A fitted model's guesses for possibly hypothetical materials:

Crystal & Symmetry & System & Theory & Remark & Transition level above valence band (+1/0) [eV] \\
\hline
Sr2In2O5 & Ima2 & Ca on Sr's site & ML-r²SCAN with HSE06 band edges & further charges may be stable & 0.04 \\
GaCu2BS4 & I-4 & antisite sulfur on the boron sublattice & ML-r²SCAN with HSE06 band edges & further charges may be stable & 0.46 \\
AlGa7N8 & Cm & N vacancy & ML-HSE06 & further charges may be stable & 3.14 \\
MgSr2BN3 & P4/mmm & nitrogen vacancy defect & ML-HSE06 & further charges may be stable & 1.66 \\